Machine-learning estimates for possibly hypothetical materials (not calculations).

## BeTiN2(210) surface (space group No. 33)
ML-DFT-r2SCAN results
surface energy per unit area: 1.79 J/m²